Surrogate-model predictions for possibly hypothetical materials:

[ML-r2SCAN+rVV10 with HSE06 band edges] monolayer ZrS3/Au (111) (remark: this method failed a lab check): barrier height ΦBn = 0.16 eV
[ML-r²SCAN] TaCr2/Si (111), with interfacial Te: interfacial energy per unit area (γ_int) = 0.92 J/m^2
[ML-r²SCAN] Y4Zr4Nb3PN4 (P4/nmm): r2SCAN plasma frequency = 3.33 eV
[ML-r2SCAN+rVV10] amorphous silicon phosphorus aluminum oxynitride (Si0.86P0.08Al0.06O0.212N1.199) (remark: a learned potential made the glass): elastic modulus = 232 GPa
[ML-r²SCAN] ZrO2 (P21/c), Y on Zr's site (remark: further charges may be stable): (0/−) defect level above the top of the valence band = 0.61 eV
[ML-r²SCAN] monoclinic LiTlO (C2/m): ε∞ = 6.15
[an ML model of a dielectric-dependent hybrid with spin–orbit coupling] SrHf0.5Sn0.5O3/BaSnO3 on BiInO3(001) (remark: this method failed a lab check): barrier height for holes going from SrHf0.5Sn0.5O3 to BaSnO3 = -0.07 eV
[ML-r2SCAN+rVV10 with HSE06 band edges] Mo (110) [Im-3m] deposited on ScF3 (100) [Pm-3m] (remark: this method failed a lab check): barrier height ΦBn = 2.18 eV
[ML-r2SCAN+rVV10] Fm-3m PbSe(110) on Fm-3m MgO(100), fit 2 (remark: this method failed a lab check): ideal work of separation = 0.39 J/m^2
[ML-r2SCAN+rVV10] tetragonal K2AtF (P4/nmm): hole eff. mass = 2.19 m0
[ML-r²SCAN] monoclinic CsRbZnSn (P2_1/m): hole eff. mass = 1.48 m0
[ML-r²SCAN] tetragonal Sc3Cd2Ge2N7 (I4_1/acd): formation energy per atom = -0.82 eV per atom